Estimated by a model fitted to DFT

Within ML-r2SCAN+rVV10, the TiN(001)–C-terminated antiperovskite-structured Ti₃AlC(001) interface (remark: this method has passed no lab check, and failed one on pairs that react) is found to have a work of separation (WoS) of 3 J m-2.
Within ML-r2SCAN+rVV10, Pnnm Pd2B(101) on Pm-3n Nb3Ge(110) is found to have a work of interfacial separation of 4 J m-2.
the Ca(111)–rock salt-structured LiF(110) interface was studied in ML-r2SCAN+rVV10 (remark: this method failed a lab check: a work of adhesion's change between two substrates), where its work of separation (WoS) equals 0.6 J m-2.
Within ML-r2SCAN+rVV10, Im-3m Mo(100) on Pbcn AlTaO4(001) (remark: this method failed a lab check: work of separation) is found to have a work of interfacial separation of 1.9 J m-2.